W₂AlLaO₈ (P1̄, No. 2), neutral O monovacancy (V_O), under oxygen-rich conditions; ML-r2SCAN meta-GGA; energy of formation: 5.3 eV
KTe2O6 (R-3m), neutral K vacancy, K-rich; ML-r2SCAN meta-GGA; energy of formation: 4.3 eV
SbErO4 (I41/a), neutral O vacancy, O-rich; ML-r2SCAN meta-GGA; energy of formation: 2.9 eV
smirnite (Bi₂O₅Te), neutral Te monovacancy (V_Te), under tellurium-rich conditions; ML-r2SCAN+rVV10; energy of formation: 5.4 eV
AlRa₂Ba₈NO₁₄ (I4mm, No. 107), neutral O monovacancy (V_O), under oxygen-rich conditions; ML-r2SCAN meta-GGA; energy of formation: 1.0 eV
Sc₃Hf₂Li₃SrO₁₁ (C2, No. 5), neutral O monovacancy (V_O), under oxygen-rich conditions; ML-HSE06 hybrid DFT; energy of formation: 6.8 eV
Pd₂SnZnZr₈ (P4/mmm, No. 123), neutral Zn monovacancy (V_Zn), under zinc-rich conditions; ML-r2SCAN meta-GGA; energy of formation: 2.2 eV
GaCo₃O₆ (Ia3̄, No. 206), neutral O monovacancy (V_O), under oxygen-rich conditions; ML-r2SCAN meta-GGA; energy of formation: 3.8 eV